According to ML-r²SCAN with HSE06 band edges, Si(111) covered by PtSn4 (remark: this method failed a lab check) has a barrier height Φ_Bn of 0.70 eV.
According to ML-r²SCAN with HSE06 band edges, GaN(000-1) covered by Ba (remark: this method failed a lab check) has a barrier height Φ_Bn of 1.79 eV.